Estimated by a model fitted to DFT

Within ML-predicted HSE06, a pair made of iron substituting for hafnium and titanium substituting for hafnium (FeHf–TiHf) in hafnium oxide [Pca2_1, #29] (remark: shallow levels aren't counted) is found to have a donor ionization energy (0/+1) of 5.21 eV.

Within surrogate HSE06, Ti on Si's site next to interstitial Cu in HfSiO4 [I41/amd] (remark: shallow levels aren't counted) is found to have a (-2/-1) CTL below the CBM of 1.06 eV.

Within surrogate HSE06, W on Zr's site next to interstitial Na in monoclinic ZrO2 [P21/c] (remark: shallow levels aren't counted) is found to have a (-1/0) CTL below the CBM of 0.22 eV.

A pair made of phosphorus substituting for tin and a vacant oxygen site (PSn–VO) in rutile tin dioxide [P4_2/mnm, #136] was studied in estimated HSE06 (remark: shallow levels aren't counted), where its (+1/+3) CTL below the CBM equals 0.49 eV.

A pair made of fluorine substituting for oxygen and interstitial cobalt (F_{O}–Co_{i}) in wurtzite zinc oxide was studied in ML-estimated HSE06 (remark: shallow levels aren't counted), where its (+2/+3) CTL below the CBM equals 1.8 eV.

Within surrogate HSE06, a pair made of molybdenum substituting for aluminum and tin substituting for aluminum (MoAl–SnAl) in 2H-aluminum nitride (remark: shallow levels aren't counted) is found to have a (+3/+4) CTL below the CBM of 5.27 eV.

A pair made of a silicon antisite on the zirconium site and the oxygen self-interstitial (Si_{Zr}–O_{i}) in zircon-type ZrSiO4 was studied in surrogate HSE06 (remark: shallow levels aren't counted), where its donor ionization energy (0/+1) equals 5.09 eV.

A pair made of phosphorus substituting for tin and tellurium substituting for oxygen (PSn–TeO) in α-tin monoxide [P4/nmm, #129] was studied in estimated HSE06 (remark: shallow levels aren't counted), where its (-1/+1) CTL below the CBM equals 0.11 eV.

Within estimated HSE06, Cl on N's site next to P on N's site in wurtzite GaN [P63mc] (remark: shallow levels aren't counted) is found to have a (0/+2) CTL below the CBM of 0.21 eV.

A pair made of barium substituting for gallium and fluorine substituting for oxygen (BaGa–FO) in monoclinic gallium oxide was studied in ML-HSE06 (remark: shallow levels aren't counted), where its (+1/+2) CTL below the CBM equals 3.56 eV.

Within estimated HSE06, a pair made of scandium substituting for magnesium and zinc substituting for magnesium (ScMg–ZnMg) in B1 magnesium oxide (remark: shallow levels aren't counted) is found to have a (-1/0) CTL below the CBM of 0.24 eV.

A pair made of indium substituting for aluminum and sulfur substituting for oxygen (InAl–SO) in alpha-alumina [R-3c, #167] was studied in ML-HSE06 (remark: shallow levels aren't counted), where its donor ionization energy (0/+1) equals 6.4 eV.